Q: What does ML-r²SCAN give for an Ir2Si contact on AlSb(001)?
A: The interface energy is 0.35 J/m².

Q: What does ML-r2SCAN+rVV10 give for glassy Sb23Ge5Te56Se16 (remark: a learned potential made the glass)?
A: The Young's modulus is 20.1 GPa.

Q: What does ML-HSE06 on a learned potential's paths give for vacancy-mediated Bi self-diffusion in Bi3SbO7 [Cmcm] (ion charge: 3, path: the easiest)?
A: The migration barrier is 2.05 eV.

Q: What does ML-r2SCAN+rVV10 give for glassy 82GeO2-18HfO2 (mol%) (remark: a learned potential made the glass)?
A: The formation energy is -2.05 eV/atom.

Q: What does ML-r²SCAN give for amorphous W81B19 (remark: a learned potential made the glass; the modulus is about 15% above a fully relaxed glass's)?
A: The Young's modulus is 256 GPa.

Q: What does an ML model of the study of a defect (r2SCAN+rVV10, against HSE06's band edges) give for a H_{i} center in magnesium antimonide [P-3m1] (remark: further charges may be stable)?
A: The defect's formation energy in mid-gap, under the growth that favours it is 1.42 eV.

Task: estimate the ML-r²SCAN result for Sr4Pd2In3 [C2/m].
Answer: phonon-limited resistivity at 300 K 49 μΩ cm

Q: What does ML-r²SCAN give for ZrScB6C [I-42m]?
A: The estimated band gap is 0.00 eV.

Task: estimate the ML-r²SCAN result for a neutral Vac_{V} center in Li3VSe4 [I-42m] (V-rich).
Answer: defect formation energy 5.54 eV

Q: What does ML-r²SCAN give for amorphous Zr79Ni21 (remark: a learned potential made the glass)?
A: The formation energy is -0.08 eV/atom.

Task: estimate the ML-r2SCAN+rVV10 result for glassy Al0.51Si0.49O1.496N0.166 (remark: a learned potential made the glass).
Answer: density 2.74 g/cm³

Q: What does ML-r²SCAN give for the (201) surface of V6NiBe [Pm-3]?
A: The work function is 4.25 eV.